{"compound": "CdInSbTe", "space_group": "R3m", "system": "C_Sb defect", "method": "ML-DD-RSH-CAM", "remark": "further charges may be stable", "transition level above valence band (0/-1) [eV]": 0.00}